Surrogate-model predictions

Compound	Method	Remark	Work of separation [J/m²]
film of rhombohedral Ga$_2$O$_3$(0001) on Bi$_2$GeTe$_4$(0001)	ML-predicted r2SCAN+rVV10	-	0.36
film of Nb$_2$AlC(10$\bar{1}$0) on SrSe(100)	ML-predicted r2SCAN+rVV10	this method failed a lab check: work of separation	0.7
film of BaAgP(0001) on AlP(111)A	ML-predicted r2SCAN+rVV10	-	0.6
film of NbFeSb(110) on InSe(0001) [P6$_3$/mmc]	ML-predicted r2SCAN+rVV10	-	0.84
Pm-3m TaIr3(100) on Fd-3m Ge(110)	ML-predicted r2SCAN+rVV10	this method failed a lab check: work of separation	4.2
film of Co$_2$Si(101) on Mo$_2$C(010)	ML-predicted r2SCAN+rVV10	-	4.97
film of Pt(111) on ZnO(0001)B	ML-predicted r2SCAN+rVV10	this method failed a lab check: work of separation	1.84
Pm-3m Sr3SnO(110) on I-42d CuInSe2(101)	ML-predicted r2SCAN+rVV10	this method failed a lab check: work of separation	1.42
film of Sr$_2$Nb$_5$O$_9$(001) on CaZrO$_3$(010)	ML-predicted r2SCAN+rVV10	this method failed a lab check: work of separation	2.72
I41md NbP(001) on P-3m1 Nd2O2Se(0001)	ML-predicted r2SCAN+rVV10	this method failed a lab check: work of separation	2.14
film of SrHg(111) on BP(111)B	ML-predicted r2SCAN+rVV10	this method failed a lab check: work of separation	2.29
film of RbCl(110) on CeO$_2$(111)	ML-predicted r2SCAN+rVV10	-	0.35